Estimated by a model fitted to DFT

## theta-Al2O3, complex of substitutional lithium on the aluminum sublattice and tantalum replacing an aluminum atom
ML-HSE06 results
remark: shallow levels aren't counted
energy of the -1/-2 transition above the valence band top: 6.06 eV

## 4H-SiC, nearest-neighbor pair of sulfur on the carbon site and substitutional gallium on the carbon sublattice
ML-predicted HSE06 results
stabilization energy of the pair in Ga_C(-1) + S_C(0) → Ga_C–S_C(-1): 0.25 eV

## monoclinic HfO2, nearest-neighbor pair of a Na_i interstitial and substitutional Ta on the Hf sublattice
estimated HSE06 results
remark: shallow levels aren't counted
energy of the 0/-1 transition above the valence band top: 5.62 eV

## monoclinic ZrO2 [P21/c], N on O's site next to interstitial Cl
ML-estimated HSE06 results
remark: shallow levels aren't counted
location of ε(+3/+2) above the valence band edge: 1.48 eV